AgMg(110) on Ta-ended Ta2N(10−11) (ε-Fe2N structure)
functional: ML-r²SCAN+rVV10
remark: this method failed a lab check
W_sep: 3.02 J/m^2

monoclinic F6NiSr (No. 12), (0 0 1) facet, from the bulk band edges
functional: ML-HSE
valence band maximum below the vacuum level: 10.83 eV

trigonal N2Y3 (No. 152)
functional: ML-r²SCAN+rVV10
formation energy per atom: -1.61 eV per atom

orthorhombic HfO4Sn (No. 65), Si_Hf
functional: ML-HSE
remark: further charges may be stable
E(0/+1) - E_VBM: 0.56 eV

amorphous Hf69Al14Si10Ti7 oxide
functional: ML-r²SCAN
remark: a learned potential made the glass
total dielectric constant (electronic + ionic): 16.1

Ga3Ge2 (Cmcm), (010) surface
functional: ML-RPBE
E_ads(N) from RPBE: 0.79 eV

rhombohedral Fe6GeIr (No. 166), (11-23) facet
functional: ML-r²SCAN
work function: 4.37 eV

amorphous Fe83Zr17 oxide
functional: ML-r²SCAN
remark: a learned potential made the glass
total dielectric constant (electronic + ionic): 17.3

amorphous Sn-Si-Al-O (cation ratio Sn:Si:Al = 42:31:27)
functional: ML-r²SCAN+rVV10
remark: a learned potential made the glass
density: 4.37 g/cm^3

monoclinic Fe2MoO12W2 (No. 6)
functional: ML-r²SCAN
modulus of rigidity (G): 26.3 GPa

hexagonal MgN2W (No. 187)
functional: ML-r²SCAN
modulus of rigidity (G): 209 GPa

HfIr3 on Si(111), with segregated Sn
functional: ML-r²SCAN
interface energy: 0.09 J/m^2